Estimated by a model fitted to DFT

| crystal | system | theory | neutral binding energy [eV] |
|---|---|---|---|
| In0.5Ga0.5As, with In and Ga in alternate (001) planes (the real alloy is mostly random) | As vacancy directly beside Mo occupying one In site | ML-predicted HSE06 | 0.4 |